# Properties predicted by machine learning for possibly hypothetical materials (not calculations)

[ML-DFT (r2SCAN)] TiPdPtGa (I-4m2): shear modulus of elasticity = 58 GPa
[ML-r2SCAN+rVV10] Sc6FeTe2S2 (R-3m): estimated energy gap = 0.00 eV
[ML-HSE06 with spin–orbit coupling] InP0.625As0.375/In0.1875Al0.8125As0.4375Sb0.5625 heterojunction, strained to InP (001) (remark: this method failed a lab check): barrier height for electrons going from InAs0.375P0.625 to In0.1875Al0.8125As0.4375Sb0.5625 = 0.84 eV
[ML-DFT (r2SCAN)] Pr2BC (P63/mmc), (20-21)-oriented surface: γ_surf = 0.82 J/m^2
[an ML model of a dielectric-dependent hybrid with spin–orbit coupling] β-Ga1.5In0.5O3/β-Al1.25In0.5Ga0.25O3 heterojunction, strained to β-Al1.25Ga0.75O3 (001) (remark: this method failed a lab check): barrier height for electrons going from β-In0.5Ga1.5O3 to β-Al1.25In0.5Ga0.25O3 = 0.82 eV
[ML-hybrid DFT (HSE06)] Mn3(AlO3)2 (Pnnm), (011)-oriented surface, from the bulk band edges: IP = 5.37 eV
[ML-DFT (r2SCAN)] InAg2Si2 (I4/mmm), (101) surface: workfunction = 4.18 eV
[ML-DFT (r2SCAN)] Rb2Cu2TeS (Pmmn), V_S (q = 0), S-rich: formation energy E_f = 3.79 eV
[ML-r2SCAN+U] Zn3FeO4 (Cm): E_f = -1.62 eV atom⁻¹
[ML-DFT (r2SCAN)] amorphous SiO2/HfO2 with an oxide layer of 75% In and 25% Sn (remark: a learned potential made the glass; this method failed a lab check; the HfO2 is largely crystalline): ΔVt = -0.126 V
[ML-HSE06 with spin–orbit coupling] AlP/In0.25Al0.75As on In0.0625Al0.9375P(001) (remark: this method failed a lab check): barrier height for holes going from AlP to In0.25Al0.75As = -0.92 eV
[ML-DFT (r2SCAN)] interface between Lu and diamond(100): interfacial energy σ = 1.78 J/m^2
[ML-r2SCAN+rVV10 with HSE06 band edges] BaSiO3(001) [P212121]/C(100) [Fd-3m] stack: barrier height for holes going from BaSiO3 to C = -2.42 eV
[ML-r2SCAN+rVV10] HfO2(100) [P42/nmc]/Zn3P2(110) [Ia-3] (remark: this method failed a lab check): work per unit area to separate the interface into two free surfaces = 1.31 J/m^2
[ML-DFT (r2SCAN)] LaIr2GeSi (P-3m1): plasma frequency ωp = 4.39 eV
[ML-DFT (r2SCAN)] Er3Si5 on CdTe(001): interfacial energy σ = -0.01 J/m^2
[ML-DFT (r2SCAN)] Sr3Ga gate on a-HfO2 (remark: a learned potential made the glass; this method failed a lab check): effective workfunction Φ_eff = 3.22 eV
[ML-r2SCAN+rVV10 with HSE06 band edges] PtSe2 monolayer supported on Zn(0001) (remark: this method failed a lab check): barrier height ΦBn = 0.61 eV
[ML-DFT (r2SCAN)] SrGa6 (Pnnm): electron-phonon resistivity at 300 K = 38.4 μΩ-cm
[ML-r2SCAN+rVV10] monolayer PtS2 on NbSe2: unrelaxed interfacial cleavage energy = 0.31 J/m^2
[ML-r2SCAN+rVV10] amorphous In64Ga27Hf9 oxide (remark: a learned potential made the glass): Young's modulus = 113 GPa
[an ML model of a dielectric-dependent hybrid with spin–orbit coupling] Ca0.5Pb0.5Zr0.75Sn0.25O3/SrHfO3 heterojunction, strained to CaZr0.75Ti0.25O3 (001) (remark: this method failed a lab check): barrier height for holes going from Ca0.5Pb0.5Zr0.75Sn0.25O3 to SrHfO3 = 1.50 eV
[ML-DFT (r2SCAN)] Al3Ba gate on a-Al2O3 (remark: a learned potential made the glass; this method failed a lab check): effective workfunction Φ_eff = 3.32 eV
[ML-r2SCANh] CdTi8Sn15Se32 (Cm): E_f = -0.81 eV atom⁻¹